Crystal  Symmetry  Theory  Average elastic wave velocity vm [km s⁻¹]
calcium indium phosphide (Ca5In2P6)  Pbam  ML-r²SCAN+rVV10  3.70
Mn-Pd-Sn compound Mn3Pd4Sn  I4/mmm  ML-r²SCAN  2.67
Mg-Fe-Al compound MgFe4Al  P4/mmm  ML-r²SCAN  3.26
Gd-Cu-Ga compound GdCu3Ga2  P6/mmm  ML-r²SCAN  2.80
lanthanum barium selenide (LaBaSe)  P4/nmm  ML-r²SCAN+rVV10  2.01
Ti-Mn-Os compound Ti2Mn2Os3  C2/m  ML-r²SCAN  3.21
O4VRu5  P4/mmm  ML-r²SCAN  4.10
calcium zirconium lutetium nitride (Ca4ZrLu3N8)  R-3m  ML-r²SCAN  4.26
strontium zinc nickel telluride (Sr9ZnNi13Te4)  P-3m1  ML-r²SCAN+rVV10  2.32
Sr3Sn2GeAl  Imm2  ML-r²SCAN  2.71
Pb3Bi2Ni  Cmcm  ML-r²SCAN+rVV10  1.28
AlGaNi2S2  Immm  ML-r²SCAN  3.38
HfCoCuSi2  I-4m2  ML-r²SCAN  3.71
Mg-Cr-Pd compound MgCr2Pd9  P4/mmm  ML-r²SCAN  2.60
Hf9Ta5Be6V40  P3m1  ML-r²SCAN  2.74
lithium rhodium hydride (Li10Rh2H7)  P4/mmm  ML-r²SCAN  3.88
Mn4Al13Co6Si7Ru3C3  P3m1  ML-r²SCAN  4.89
Sr12Ca3NiO10  P1  ML-r²SCAN+rVV10  3.16
ZrRu6P4  P-6m2  ML-r²SCAN  3.93
Sc-Zn-Al compound Sc2Zn2Al  C2/m  ML-r²SCAN  3.62
Sc-Mn-Fe-Al compound ScMnFeAl  F-43m  ML-r²SCAN  3.95
TiSc3  P42/mnm  ML-r²SCAN  3.56
Ta2Mn2FeCu  P-6m2  ML-r²SCAN  3.16
V-Ag-Mo compound VAg6Mo  I4/mmm  ML-r²SCAN  2.22